Estimated by a model fitted to DFT

With ML-r²SCAN+rVV10, we obtain for SrTl(110) on rhombohedral InSe(0001) (remark: this method failed a lab check: work of separation) a work of separation of 0.64 J/m².